None of the values below was calculated or measured; each is a machine-learned estimate of what the named method would yield. Some random noise has been added.

We consider the Be(Ge)–W(i) center in diamond-cubic Ge (Fd-3m), for which the surrogate HSE pairing energy (neutral pair from neutral constituents, > 0 is attractive) is about 1.8 eV.
The surrogate r²SCAN number for the relaxed separation energy per unit area of the Ni(111)/Si3N4(0001) (β-silicon nitride structure) stack with 4.0 atoms of Ti per square nanometre between the layers (remark: not checked against measurements) is about 3.63 J/m2.
The short answer is that the surrogate HSE binding energy (positive if they attract) (between neutral defects) for a pair made of a Ge vacancy and a C atom occupying a Si lattice site in zinc blende SiGe (F-43m, ordered alloy structure) is -0.29 eV.
Note on the F interstitial at an interface site in the Hf5Si3/Ge(001) stack (remark: an idealized interface): segregation energy (energy change on moving the dopant from inside the semiconductor to its most stable interface site) with surrogate r²SCAN is -1.3 eV.
In this work, the segregation energy (energy change on moving the dopant from inside the semiconductor to its most stable interface site) for interstitial Al at the interface that Si(111) forms with Er (remark: an idealized interface) at the surrogate r²SCAN level is -3.4 eV.
